monoclinic NiCu2GeP4 in #8 / ML-DFT (r2SCAN) / resistivity ρ at 300 K: 32.1 μΩ-cm
triclinic GdHf7Nb3AlHO21 in #2 / ML-hybrid DFT (HSE06) / predicted bandgap energy: 1.90 eV
HfTe5 (010) on HoNiSb (110) / ML-r2SCAN+rVV10 with HSE06 band edges (remark: this method failed a lab check; 4f levels left out) / Schottky barrier to the conduction band: 0.25 eV
InAs1−xPx (x = 0.5625)/InP heterostructure, strained to InP0.8125Sb0.1875 (001) / ML-HSE06+SOC (remark: this method failed a lab check) / valence band offset (InAs0.4375P0.5625 relative to InP): 0.13 eV